# Output of a DFT surrogate for real and hypothetical materials (not simulated directly)

## Y2O2(SO4) in I-42m, (101) surface, from the bulk band edges
ML-HSE results
ionization potential: 7.55 eV

## FeAl3Si2 (001)/AgInO2 (01-12) stack
ML-r2SCAN+rVV10 with HSE06 band edges results
remark: this method failed a lab check
electron barrier: -0.23 eV

## amorphous Si35Al33Y32 oxynitride with 12% N
ML-HSE results
remark: a learned potential made the glass
predicted gap with tail states: 4.75 eV

## magnesium zirconium selenide (MgZrSe3) in R-3, no. 148, temperature: 300
ML-r2SCAN+rVV10 results
mean lattice thermal conductivity with one isotope of each element at 300 K by the Boltzmann equation in r2SCAN: 2.99 W/(m K)

## lithium indium oxide(101) in Pnma, no. 62
ML-r²SCAN results
ionization potential: 5.39 eV

## intermetallic LaYSc in P4/nmm, no. 129
ML-r²SCAN results
plasma frequency: 2.70 eV

## fcc tin, Co in dilute solid solution
ML-r²SCAN results
heat of solution from its element: 1.37 eV

## aluminum in P63/mmc, no. 194, Ru in dilute solid solution
ML-r²SCAN results
heat of solution from its element: -1.83 eV

## SrF2 in P61, temperature: 300
ML-r²SCAN results
mean lattice thermal conductivity with one isotope of each element at 300 K by the Boltzmann equation in r2SCAN: 2.80 W/(m K)

## K3BSe3 in C2/c, no. 15
ML-r2SCAN+rVV10 results
predicted band gap: 2.42 eV

## TiO2-HfO2-Al2O3 glass (41.3 mol% HfO2 and 8.7 mol% Al2O3, balance TiO2)
ML-r2SCAN+rVV10 results
remark: a learned potential made the glass
Young's modulus: 138 GPa

## Ba24MnZr5O36 in P-3, (11-21) surface
ML-r²SCAN results
surface energy: 0.77 J/m²